These calculated values have been blurred a little, so none is exact

{"formula": "3C-carborundum", "sg": "F-43m", "case": "vanadium on the silicon site", "xc": "approximate HSE06", "transition level ε(0/-) measured from the VBM [eV]": 2.36}